Predictions of a model fitted to DFT for materials that may not exist:

Within an ML model of the study of adsorption in HSE06 (starting from r2SCAN's structures), the (211) surface plane of InCo (Pm-3m) is found to have a ΔE_ads(OH) at the HSE06 level of -0.1 eV.
The (11-20) surface plane of Ca9Ga20Ni15Au6 (P3m1) was studied in ML-RPBE, where its RPBE adsorption energy of CO equals -1.5 eV.
The (110) surface plane of WS2 (P42/mnm) was studied in ML-BEEF-vdW, on RPBE's structures, where its E_ads(O) from BEEF-vdW equals 0.2 eV.
The (010) surface plane of Cr2MnSi6 (C222) was studied in ML-RPBE, where its DFT-RPBE adsorption energy E_ads of H equals 0.0 eV.